# Neural-network predictions for materials that may not exist

Within ML-HSE06, Ag₂F₈Sn (I422, tetragonal) is found to have a high-frequency relative permittivity of 2.69.

Ba₂SeTe (R3m, rhombohedral) was studied in ML-r2SCAN, where its electronic part of the relative permittivity at the r²SCAN level equals 5.07.

Within ML-r²SCAN+U and HSE06, HfNi₂O₄ (Pnma, orthorhombic) is found to have a high-frequency relative permittivity of 4.54.

Cu₂Se₄SiZn (P4̄2m, tetragonal) was studied in ML-HSE06, where its high-frequency relative permittivity equals 7.13.

Within ML-HSE06, AgZn2AlS4 (I-42m) is found to have a high-frequency relative permittivity of 5.16.

CuN₂V (I4̄2d, tetragonal) was studied in ML-r2SCAN, where its high-frequency relative permittivity equals 18.0.

BeSe₂Zn (Cm, monoclinic) was studied in ML-r2SCAN, where its high-frequency relative permittivity equals 5.96.

Within ML-r2SCAN, FO₆SbTa₂ (Imma, orthorhombic) is found to have a high-frequency relative permittivity of 5.39.

Within ML-r2SCAN, Li₂O₃Sn (P3₁12, trigonal) is found to have an electronic part of the relative permittivity at the r²SCAN level of 3.47.

Br₁₈Pb₅Rb₆Tl (P1̄, triclinic) was studied in ML-r2SCAN, where its electronic part of the relative permittivity at the r²SCAN level equals 4.22.

Within ML-r²SCAN+U and HSE06, V2FeBr2ClO15 (P2/m) is found to have a high-frequency relative permittivity of 3.74.

Rb3GeTe3 (P21/c) was studied in ML-r²SCANh, where its high-frequency relative permittivity equals 4.65.

ErRbS₂ (R3̄m, rhombohedral) was studied in ML-HSE06, where its high-frequency relative permittivity equals 4.34.

Ca₂O₁₂Sr₄Th₃ (Pbam, orthorhombic) was studied in ML-HSE06, where its high-frequency relative permittivity equals 3.49.

Within ML-HSE06, Ca₂KO₁₀Ta₃ (P4/mmm, tetragonal) is found to have a high-frequency relative permittivity of 3.62.

Within ML-HSE06, on the structure from r²SCAN, In₃N₆Na (P2₁/c, monoclinic) is found to have a HSE06 electronic dielectric constant of 5.58.

Within ML-HSE06, AlCr₃S₈Zn₂ (R3̄m, rhombohedral) is found to have a high-frequency relative permittivity of 7.00.

Within ML-PBE0, O₄RbRe (Pnma, orthorhombic) is found to have a high-frequency relative permittivity of 2.33.

Within ML-HSE06, on the structure from r²SCAN+U, F₃LiMg (Pnma, orthorhombic) is found to have a high-frequency relative permittivity of 1.95.

Ca₆O₁₂Pd₃Sr (P2₁2₁2, orthorhombic) was studied in ML-r2SCAN, where its high-frequency relative permittivity equals 5.29.

NbTcTe (F4̄3m, cubic) was studied in ML-r2SCAN, where its electronic part of the relative permittivity at the r²SCAN level equals 22.2.

Within ML-r²SCANh, AlLa₂N₃ (P6̄m2, hexagonal) is found to have a high-frequency relative permittivity of 6.76.

Within ML-r²SCAN and r²SCAN+rVV10, TlTmTe2 (R-3m) is found to have a high-frequency relative permittivity of 9.0.

Within ML-HSE06, CaO₄S (P6₂22, hexagonal) is found to have a high-frequency relative permittivity of 2.34.

Within ML-r2SCAN, Ag₂Br₇CaCsZn (Imm2, orthorhombic) is found to have an electronic part of the relative permittivity at the r²SCAN level of 3.40.

Within ML-r²SCAN+U and HSE06, Ca2NiCrO6 (P-1) is found to have a high-frequency relative permittivity of 6.89.

Rb6YMgAg3Cl14 (P-1) was studied in ML-r2SCAN, where its electronic part of the relative permittivity at the r²SCAN level equals 2.85.

Eu₆La₂O₁₅U (Pm, monoclinic) was studied in ML-PBEsol+U, where its high-frequency relative permittivity equals 5.15.

Within ML-r²SCANh, Ba₂HfOS₃ (I4/mmm, tetragonal) is found to have a high-frequency relative permittivity of 5.18.

Ca₂HoO₁₂Sb₅ (Pbcm, orthorhombic) was studied in ML-r2SCAN, where its high-frequency relative permittivity equals 4.39.

Ga₄O₈Si (C2/m, monoclinic) was studied in ML-HSE06, where its high-frequency relative permittivity equals 3.37.

Within ML-r2SCAN, Lu₂O₅Zr (Cmcm, orthorhombic) is found to have a high-frequency relative permittivity of 3.72.